Crystal & Symmetry & Case & Method & Volumetric heat capacity at constant volume [MJ/(m³ K)] \\
\hline
As$_{2}$SiSn & P3m1, trigonal & at T = 300 K & ML-r2SCAN+rVV10 & 1.47 \\
N$_{2}$OScTa & C2/m, monoclinic & at T = 300 K & ML-r2SCAN & 2.48 \\